# Surrogate-model predictions for known or invented materials

[ML-r2SCAN+rVV10 with HSE06 band edges] triclinic C₁₃H₁₀Cl₂O₃S [P1̄, no. 2], substitutional N on the O site (remark: further charges may be stable): E(0/1-) - E_VBM = 2.6 eV
[ML-r2SCAN+rVV10] β-YF3-structured YF₃(001)/TiAl(101) interface (remark: this method failed a lab check): separation work = 0.9 J m-2